Predictions of a model fitted to DFT:

We ran ML-DFT (r2SCAN) on triclinic ScZr₃Sn in P1̄ and found that its estimated band-gap energy is 0.00 eV.

When a (1 1 2)-oriented surface of monoclinic Nd₄Sn₂Sb₅ in P2/m is calculated with ML-r2SCAN+rVV10, the surface energy γ is 0.81 J m⁻².